Machine-learning estimates, not calculations

Q: What does ML-r2SCAN+rVV10 give for a CuSe2(010)/CuTe(001) junction?
A: The work of separation is 0.29 J/m².

Q: What does ML-r2SCAN+rVV10 give for an Au(110)/Co2B(101) junction?
A: The work of separation is 2.97 J/m².